A fitted model's guesses for known or invented materials (not calculations)

Calculations on Sr3ZnPtO6 (R-3c) with ML-HSE06 yield an electronic permittivity of 4.07.

Calculations on intermetallic V4MoRu3 (Pmmm, #47) with ML-r²SCAN yield a predicted band gap of 0.00 eV.

Calculations on CdIn2GeN4 (I-42m, #121) with ML-r²SCAN yield an electronic permittivity by r2SCAN of 7.60.

Calculations on R-3m NaHF2(01-12) on Pmc21 AlGaN2(010) [wurtzite (10-10)] with ML-r²SCAN+rVV10 with HSE06 band edges yield a valence offset (film less substrate) of -4.76 eV.

Calculations on the (010) surface of Sr(NO3)2 (Cmc21) with ML-r²SCAN+U+rVV10 yield an ionization energy of 7.90 eV.

With ML-r²SCAN, we obtain for a dilute Ba solute in Pd (Fm-3m) a heat of solution from its element of 0.56 eV.

With ML-r²SCAN+rVV10, we obtain for bilayer Zn3In2S6 (remark: this method failed a lab check) a work of separation of 0.501 J/m².

Calculations on Ca0.5Pb0.5SnO3/Ba0.5Ca0.5Hf0.25Ti0.75O3 on BaSnO3(001) with an ML model of a dielectric-dependent hybrid + SOC (remark: this method failed a lab check) yield a hole barrier from the first layer into the second of 0.44 eV.

Calculations on amorphous HfSiO4 with a SrAu metal gate with ML-r²SCAN (remark: a learned potential made the glass; this method failed a lab check) yield an effective work function of 3.69 eV.

Calculations on ZrRh3 on CdS(10-10) with ML-r²SCAN yield an interface energy of 0.26 J/m².

With ML-r²SCAN+rVV10, we obtain for ML PtS2/Ru(10-10) a unrelaxed work of separation of 3.37 J/m².

Calculations on intermetallic TiRh2 (P4_332, #212) with ML-r²SCAN yield a phonon-limited resistivity at 300 K of 43.5 μΩ cm.